Estimated by a model fitted to DFT

With surrogate r²SCAN+rVV10, we obtain for the CuAu (110)/Ru (10-10) interface a work of separation W_sep of 3.85 J m⁻².
With surrogate r²SCAN+rVV10, we obtain for P63/mmc InGaO3(10-12) on I4/mmm Ba2HfS4(001) a work of separation W_sep of 0.72 J m⁻².
Calculations on the KBr (100)/CrN (100) interface with surrogate r²SCAN+rVV10 yield a work of separation W_sep of 0.45 J m⁻².
Calculations on the Sc2Te3 (001)/LaYO3 (100) interface with surrogate r²SCAN+rVV10 yield a work of separation W_sep of 1.42 J m⁻².
With surrogate r²SCAN+rVV10, we obtain for the β-Co (111)/LuIr2 (111) interface a work of separation W_sep of 3.81 J m⁻².
Calculations on the NbB2 (10-11)/Li2Te (110) interface with surrogate r²SCAN+rVV10 (remark: this method failed a lab check: work of separation) yield a work of separation W_sep of 0.82 J m⁻².
Calculations on the ZrRh3 (111)/ZnSnF6 (11-20) interface with surrogate r²SCAN+rVV10 (remark: this method failed a lab check: work of separation) yield a work of separation W_sep of 1.4 J m⁻².
With surrogate r²SCAN+rVV10, we obtain for the Cr3C2 (100)/CuS2 (100) interface a work of separation W_sep of 3.65 J m⁻².